Approximate values from a learned model for materials that may not exist (not simulated directly)

- CaVFe6Pb6O17 in P63/mmc: ML-r2SCAN+U shifted to the HSE06 gap refractive index at 589 nm (along c) 2.56
- Ra3CaTi2O8 in P-3m1: ML-r2SCAN shifted to the HSE06 gap refractive index at 589 nm (along c) 2.00
- NaV2SbO8 in Pnma: ML-r2SCAN shifted to the HSE06 gap refractive index at 589 nm (along c) 2.00
- Ca2ZnCrO6 in I4/mmm: ML-r2SCAN+U shifted to the HSE06 gap refractive index at 589 nm (along c) 3.28
- Na2LiSbCl6 in R3: ML-r2SCAN+rVV10 shifted to the HSE06 gap refractive index at 589 nm (along c) 1.95
- La2UO6 in Pnnm: ML-r2SCAN shifted to the HSE06 gap refractive index at 589 nm (along c) 2.07
- IrPSe in Pca21: ML-r2SCAN shifted to the HSE06 gap refractive index at 589 nm (along c) 3.88
- Pu4In2Hg3Br9 in P63mc: ML-r2SCAN+U+rVV10 shifted to the HSE06 gap refractive index at 589 nm (along c) 2.50
- FeAu2BO6 in C2/c: ML-r2SCAN+U shifted to the HSE06 gap refractive index at 589 nm (along c) 2.65
- Li3Ga3PbO8 in R-3m: ML-r2SCAN shifted to the HSE06 gap refractive index at 589 nm (along c) 1.91
- BaScCuSn2S12 in Cmc21: ML-r2SCAN shifted to the HSE06 gap with spin–orbit coupling refractive index at 589 nm (along c) 2.83
- KYPo2 in I4/mcm: ML-r2SCAN shifted to the HSE06 gap with spin–orbit coupling refractive index at 589 nm (along c) 3.26
- Pb2IBrF2 in P4mm: ML-r2SCAN shifted to the HSE06 gap with spin–orbit coupling refractive index at 589 nm (along c) 2.36
- Tl3Sc3HfSe8 in R-3m: ML-r2SCAN+rVV10 shifted to the HSE06 gap refractive index at 589 nm (along c) 3.28
- Sr2CeOsO6 in P21/c: ML-r2SCAN shifted to the HSE06 gap with spin–orbit coupling refractive index at 589 nm (along c) 2.48
- Na3GaAgRh3S9 in P21: ML-r2SCAN shifted to the HSE06 gap refractive index at 589 nm (along c) 3.23
- Na2Mg3ZnIn2Te8 in R3m: ML-r2SCAN+rVV10 shifted to the HSE06 gap refractive index at 589 nm (along c) 2.80
- Hg6H7C6O2 in P21: ML-r2SCAN shifted to the HSE06 gap refractive index at 589 nm (along c) 2.57
- KRb8TlBr10 in Pna21: ML-r2SCAN shifted to the HSE06 gap with spin–orbit coupling refractive index at 589 nm (along c) 1.71
- Cs2OsO2F4 in I4/mmm: ML-r2SCAN shifted to the HSE06 gap refractive index at 589 nm (along c) 1.73
- La2YTaO7 in Imma: ML-r2SCAN shifted to the HSE06 gap refractive index at 589 nm (along c) 2.06
- C6H6MnN4O2 in P21/c: ML-r2SCAN+rVV10 shifted to the HSE06 gap refractive index at 589 nm (along c) 1.75
- Ba2(OH)3Cl in Pnma: ML-r2SCAN shifted to the HSE06 gap refractive index at 589 nm (along c) 1.70
- YMgInS4 in P4122: ML-r2SCAN shifted to the HSE06 gap with spin–orbit coupling refractive index at 589 nm (along c) 2.56